Ba0.5Pb0.5TiO3/AgTaO3 on Ba0.5Pb0.5TiO3(001)
functional: an ML model of a dielectric-dependent hybrid+SOC
remark: this method failed a lab check
conduction-band edge of the second layer above that of the first layer: 0.39 eV

KNbO3/BaSnO3 heterostructure, strained to PbHf0.25Ti0.75O3 (001)
functional: an ML model of a dielectric-dependent hybrid+SOC
remark: this method failed a lab check
conduction-band edge of the second layer above that of the first layer: 0.18 eV

PbTi0.5Sn0.5O3/SrSnO3 heterostructure, strained to La0.5Y0.5ScO3 (001)
functional: an ML model of a dielectric-dependent hybrid+SOC
remark: this method failed a lab check
conduction-band edge of the second layer above that of the first layer: -0.11 eV

La0.5Y0.5ScO3/PbTiO3 on LaScO3(001)
functional: an ML model of a dielectric-dependent hybrid+SOC
remark: this method failed a lab check
conduction-band edge of the second layer above that of the first layer: -2.75 eV

BaSnO3/LaScO3 heterostructure, strained to SrZrO3 (001)
functional: an ML model of a dielectric-dependent hybrid+SOC
remark: this method failed a lab check
conduction-band edge of the second layer above that of the first layer: 3.44 eV

SrSnO3/Pb0.5Ba0.5SnO3 heterostructure, strained to NdAlO3 (001)
functional: an ML model of a dielectric-dependent hybrid+SOC
remark: this method failed a lab check
conduction-band edge of the second layer above that of the first layer: -0.78 eV

β-AlGa0.75In0.25O3/β-Al0.25In0.5Ga1.25O3 heterostructure, strained to β-Ga2O3 (−201)
functional: an ML model of a dielectric-dependent hybrid+SOC
remark: this method failed a lab check
conduction-band edge of the second layer above that of the first layer: -0.67 eV

β-Ga1.25Al0.75O3/β-In0.25Al0.75GaO3 heterostructure, strained to β-In0.25Ga1.75O3 (010)
functional: an ML model of a dielectric-dependent hybrid+SOC
remark: this method failed a lab check
conduction-band edge of the second layer above that of the first layer: -0.20 eV

LaGa0.75Sc0.25O3/CaHfO3 on AgNbO3(001)
functional: an ML model of a dielectric-dependent hybrid+SOC
remark: this method failed a lab check
conduction-band edge of the second layer above that of the first layer: -0.10 eV

KNbO3/Y0.5La0.5ScO3 heterostructure, strained to SrZrO3 (001)
functional: an ML model of a dielectric-dependent hybrid+SOC
remark: this method failed a lab check
conduction-band edge of the second layer above that of the first layer: 3.08 eV

Ba0.5Pb0.5Hf0.5Ti0.5O3/K0.5Na0.5Ta0.75Nb0.25O3 heterostructure, strained to KTaO3 (001)
functional: an ML model of a dielectric-dependent hybrid+SOC
remark: this method failed a lab check
conduction-band edge of the second layer above that of the first layer: -0.74 eV

SrZrO3/Sr0.5Ca0.5ZrO3 on SrTiO3(001)
functional: an ML model of a dielectric-dependent hybrid+SOC
remark: this method failed a lab check
conduction-band edge of the second layer above that of the first layer: 0.11 eV

KTaO3/SrSnO3 on SrTiO3(001)
functional: an ML model of a dielectric-dependent hybrid+SOC
remark: this method failed a lab check
conduction-band edge of the second layer above that of the first layer: 0.48 eV

β-Al1.25In0.25Ga0.5O3/β-Al0.5In0.25Ga1.25O3 heterostructure, strained to β-Ga2O3 (010)
functional: an ML model of a dielectric-dependent hybrid+SOC
remark: this method failed a lab check
conduction-band edge of the second layer above that of the first layer: -0.52 eV

β-La0.75Ga1.25O3/β-Al1.25Ga0.75O3 on β-Ga2O3(010)
functional: an ML model of a dielectric-dependent hybrid+SOC
remark: this method failed a lab check
conduction-band edge of the second layer above that of the first layer: 0.62 eV

LaGaO3/BiScO3 heterostructure, strained to SrSnO3 (001)
functional: an ML model of a dielectric-dependent hybrid+SOC
remark: this method failed a lab check
conduction-band edge of the second layer above that of the first layer: -1.04 eV